Compound; Space group; System; Theory; Remark; Result
tetragonal Co3Ga2; I4/mmm, #139; -; ML-r2SCAN; -; plasma frequency 5.63 eV
rhombohedral WMg7As7Ge6; R3, #146; -; ML-HSE06; -; estimated E_gap 0.37 eV
monoclinic Sr2MgAl2As4; C2, #5; -; ML-r2SCAN+rVV10, quasi-harmonic to first order; -; αV/3 at 300 K (r2SCAN) 12.4 ppm/°C
(001) monoclinic La3AsTe3 surface; P2_1/m, #11; -; ML-RPBE; -; DFT-RPBE adsorption energy E_ads of H 0.72 eV
I-4 Zr3Te(100) on P63/mmc BN(0001); -; -; ML-r2SCAN+rVV10 with HSE06 band edges; this method failed a lab check; n-type barrier height 1.59 eV
crystalline Pt3V gate on Al2O3; -; -; ML-r2SCAN; a learned potential made the glass; unrelaxed work of separation 1.99 J m⁻²
monoclinic CrFe2XeOF9; P2_1/c, #14; -; ML-HSE06; -; clamped-ion dielectric permittivity ε(∞) 2.70
non-crystalline Se51Si22Te27; -; -; ML-r2SCAN; a learned potential made the glass; static k value 9.5
orthorhombic Li4Fe3CoAs4; Pban, #50; neutral vacant Fe site, Fe-rich conditions; ML-r2SCAN; -; defect formation energy 0.59 eV
MgW3Mo8; R3m; -; ML-r2SCAN; -; G 103 GPa
amorphous Au52Ba26Bi22 oxide; -; -; ML-r2SCAN+rVV10; a learned potential made the glass; energy of formation ΔEf -1.44 eV/atom
KAl2SnAs; Amm2; -; ML-r2SCAN+rVV10; -; bulk modulus K 36.3 GPa
non-crystalline Si0.82Zr0.18OxNy (N/(N+O) = 0.91); -; -; ML-r2SCAN with HSE06's shift; "a learned potential made the glass; this method failed a lab check"; estimated band gap energy by the Tauc method 3.48 eV
TiAl2–H-terminated diamond(100) interface; -; -; ML-r2SCAN; -; interface energy E_int 1.95 J m⁻²
CsTlUCl6; P-31c; -; ML-HSE06; -; estimated E_gap 3.29 eV
(0001) hexagonal AuZn3 surface; P6_3/mmc, #194; -; ML-r2SCAN; -; E_surf 0.77 J m⁻²